Estimated by a model fitted to DFT

| Formula | Theory | Remark | Ideal work of separation (W$_{sep}$) [J/m^2] |
|---|---|---|---|
| cubic BaF$_2$(111)/cubic AlP(111)A interface | surrogate r2SCAN+rVV10 | - | 1.07 |
| C2/m Sr2Ru3O10(100) on P6/mmm TiB2(10-11) | surrogate r2SCAN+rVV10 | - | 2.74 |
| cubic MgAu(110)/cubic LaPt$_2$(110) interface | surrogate r2SCAN+rVV10 | - | 2.17 |
| cubic La(100)/D03 LaMg$_3$(111) interface | surrogate r2SCAN+rVV10 | - | 1.49 |
| tetragonal FePt(100)/cubic HfRu(110) interface | surrogate r2SCAN+rVV10 | - | 4.53 |
| P21/c Ca3WO6(010) on Cmce BaSiN2(010) | surrogate r2SCAN+rVV10 | - | 0.71 |
| cubic Nb$_3$Pt(111)/A15 Nb$_3$Au(111) interface | surrogate r2SCAN+rVV10 | - | 5.08 |
| tetragonal Cu$_2$ZnGeSe$_4$(001)/cubic AgBr(100) interface | surrogate r2SCAN+rVV10 | - | 0.59 |
| monoclinic HfZrO$_4$(001) [ferroelectric hafnia (100)]/cubic BeS(100) interface | surrogate r2SCAN+rVV10 | - | 2.23 |
| P4/mmm NbRu(101) on Fm-3m MgO(100) | surrogate r2SCAN+rVV10 | this method failed a lab check: work of separation | 1.63 |
| orthorhombic IrSi(101)/monoclinic AsS$_2$(100) interface | surrogate r2SCAN+rVV10 | this method failed a lab check: work of separation | 1.55 |
| L12 ScRh$_3$(111)/hexagonal WSe$_2$(0001) interface | surrogate r2SCAN+rVV10 | this method failed a lab check: work of separation | 1.55 |
| cubic TbHg(111)/rhombohedral MnTiO$_3$(0001) interface | surrogate r2SCAN+rVV10 | this method failed a lab check: work of separation | 2.73 |
| Fm-3m ZrN(100) on Pm-3m PdCu3(100) | surrogate r2SCAN+rVV10 | - | 2.54 |
| orthorhombic Ca$_2$Sn(100)/rhombohedral B(01$\bar{1}$2) interface | surrogate r2SCAN+rVV10 | - | 2.32 |
| Pmc21 InGaN2(100) [wurtzite (11-20)] on I-4 Cu2ZnSnSe4(100) | surrogate r2SCAN+rVV10 | - | 1.21 |
| Pnma IrSi(101) on P4/nmm BaHBr(001) | surrogate r2SCAN+rVV10 | this method failed a lab check: work of separation | 0.39 |
| rutile RuO$_2$(100)/NaTl-type LiGa(110) interface | surrogate r2SCAN+rVV10 | - | 2.65 |
| P63/mmc Mg(0001) on Cmcm DyCl3(010) | surrogate r2SCAN+rVV10 | this method failed a lab check: work of separation | 0.5 |
| cubic TiN(100)/trigonal Ta$_2$C(10$\bar{1}$0) interface | surrogate r2SCAN+rVV10 | - | 3.47 |
| trigonal SrMg$_2$Sb$_2$(10$\bar{1}$1)/cubic ScPtSb(100) interface | surrogate r2SCAN+rVV10 | - | 1.15 |
| orthorhombic GeS(100)/sillenite Bi$_{12}$GeO$_{20}$(110) interface | surrogate r2SCAN+rVV10 | - | 0.35 |
| tetragonal YSi$_2$(001)/rhombohedral NaYS$_2$(0001) interface | surrogate r2SCAN+rVV10 | this method failed a lab check: work of separation | 0.4 |
| cubic V$_3$Sb(110)/cubic NiAl(110) interface | surrogate r2SCAN+rVV10 | - | 4.35 |
| cubic ScPtSb(110)/rock-salt KF(100) interface | surrogate r2SCAN+rVV10 | - | 0.58 |
| delafossite PtCoO$_2$(0001)/cubic ZrB$_{12}$(110) interface | surrogate r2SCAN+rVV10 | - | 5.82 |
| B2 TiRe(100)/rock-salt PaN(100) interface | surrogate r2SCAN+rVV10 | - | 4.35 |
| tetragonal NbTe$_4$(111)/L10 NbIr(100) interface | surrogate r2SCAN+rVV10 | - | 2.66 |
| hexagonal AlN(11$\bar{2}$0)/rhombohedral MoS$_2$(0001) interface | surrogate r2SCAN+rVV10 | - | 0.44 |
| rhombohedral LiPb(01$\bar{1}$2)/orthorhombic Sr$_2$Si(100) interface | surrogate r2SCAN+rVV10 | this method failed a lab check: work of separation | 0.85 |
| α-Al(100)/orthorhombic AgCuS(010) interface | surrogate r2SCAN+rVV10 | this method failed a lab check: work of separation | 1.66 |
| Pnma MoO3(100) on R-3m Th3N4(01-15) | surrogate r2SCAN+rVV10 | - | 1.57 |